# Predictions of a model fitted to DFT for real and hypothetical materials (not simulated directly)

- AgRhRb₂H₆ (P-3m1, trigonal), (01-12) surface plane: ML-r2SCAN+rVV10 VBM depth below vacuum 4.4 eV
- titania (TiO₂) (Pnma, orthorhombic), (012) surface plane: ML-r2SCAN+rVV10 VBM depth below vacuum 7.9 eV
- C₆H₁₂N₂S₄ (C2/m, monoclinic), (001) surface plane: ML-r2SCAN+rVV10 VBM depth below vacuum 5.0 eV
- NaYbMo2O8 (I-4), (110) surface: ML-r2SCAN VBM depth below vacuum 7.7 eV
- CrMn₂SbO₆ (P2₁/c, monoclinic), (101) surface plane: ML-r2SCAN+U VBM depth below vacuum 5.2 eV
- Fe7RhO12 (P-1), (110) surface: ML-r2SCAN VBM depth below vacuum 5.4 eV
- C₇H₆N₄NiS₂ (P2₁/c, monoclinic), (010) surface plane: ML-r2SCAN+rVV10 VBM depth below vacuum 5.3 eV
- SrSi4O9 (P21), (010) surface: ML-r2SCAN VBM depth below vacuum 6.7 eV